Surrogate-model predictions

1. Cmcm ZrTe5(010) on P6/mmm YSi2(10-11): ML-r²SCAN+rVV10 work of separation (WoS) 0.5 J m⁻²
2. R-3m B6O(0001) on P42/mnm MgH2(101): ML-r²SCAN+rVV10 work of separation (WoS) 3.2 J m⁻²
3. cubic BaNbO₃(100)/orthorhombic RuAs₂(010) stack: ML-r²SCAN+rVV10 (remark: this method failed a lab check: work of separation) work of separation (WoS) 1.3 J m⁻²
4. tetragonal HfSiS(001)/tetragonal SnO(001) stack: ML-r²SCAN+rVV10 (remark: this method failed a lab check: work of separation) work of separation (WoS) 0.3 J m⁻²
5. tetragonal BaTe₃(100)/cubic SrF₂(110) stack: ML-r²SCAN+rVV10 work of separation (WoS) 0.2 J m⁻²
6. hexagonal NiSb(101̄0)/cubic LaS(100) stack: ML-r²SCAN+rVV10 work of separation (WoS) 1.3 J m⁻²
7. tetragonal CrO₂(100)/body-centered cubic Mo(110) stack: ML-r²SCAN+rVV10 work of separation (WoS) 2.9 J m⁻²
8. cubic PtAl(100)/fcc Cu(100) stack: ML-r²SCAN+rVV10 work of separation (WoS) 3.2 J m⁻²
9. hexagonal Ho(0001)/Co2Si-type Ni₂Ge(100) stack: ML-r²SCAN+rVV10 work of separation (WoS) 3.4 J m⁻²
10. tetragonal Ti₃Ge(110)/full-Heusler Co₂FeGa(111) stack: ML-r²SCAN+rVV10 work of separation (WoS) 4.3 J m⁻²
11. hexagonal Be(101̄1)/cubic V₃Si(100) stack: ML-r²SCAN+rVV10 work of separation (WoS) 3.5 J m⁻²
12. cubic Ba₃SnO(100)/cubic HfRu(110) stack: ML-r²SCAN+rVV10 work of separation (WoS) 1.9 J m⁻²
13. orthorhombic Mo₂C(111)/tetragonal TiH₂(112) stack: ML-r²SCAN+rVV10 work of separation (WoS) 3.1 J m⁻²
14. P63/mmc Ti(10-11) on F-43m ScNiSb(110): ML-r²SCAN+rVV10 (remark: this method failed a lab check: work of separation) work of separation (WoS) 2.9 J m⁻²
15. hexagonal Be(101̄0)/cubic La(111) stack: ML-r²SCAN+rVV10 work of separation (WoS) 3 J m⁻²
16. Pb(111) on PdSi(111) (MnP structure): ML-r²SCAN+rVV10 (remark: this method has passed no lab check, and failed one on pairs that react) interfacial cleavage energy 1.4 J m⁻²
17. orthorhombic IrSi(101)/cubic FeCo(110) stack: ML-r²SCAN+rVV10 work of separation (WoS) 4.1 J m⁻²
18. Ag(111) on top of CaMoO₄(001): ML-r²SCAN+rVV10 (remark: this method failed a lab check: a work of adhesion's change between two substrates) interfacial cleavage energy 0.5 J m⁻²
19. hexagonal HfB₂(101̄1)/C54 RuAl₂(001) stack: ML-r²SCAN+rVV10 (remark: this method failed a lab check: work of separation) work of separation (WoS) 3.2 J m⁻²
20. rock-salt ThGe(100)/cubic LaS(100) stack: ML-r²SCAN+rVV10 work of separation (WoS) 2 J m⁻²
21. Re(0001) on NaTaO3(001) (orthorhombic perovskite structure): ML-r²SCAN+rVV10 (remark: this method failed a lab check: a work of adhesion's change between two substrates) interfacial cleavage energy 1.2 J m⁻²
22. hexagonal NbN(101̄0)/tetragonal Th₂N₂Te(101) stack: ML-r²SCAN+rVV10 (remark: this method failed a lab check: work of separation) work of separation (WoS) 1.1 J m⁻²
23. I4/mcm CoSn2(101) on P-6m2 MoP(0001): ML-r²SCAN+rVV10 work of separation (WoS) 3.5 J m⁻²
24. monoclinic ZrTe₃(001)/face-centered cubic Al(110) stack: ML-r²SCAN+rVV10 work of separation (WoS) 0.9 J m⁻²